YZrPd₄Al₂ (P-6m2, hexagonal)
functional: ML-r2SCAN
net spin moment: 0.001 μ_B/atom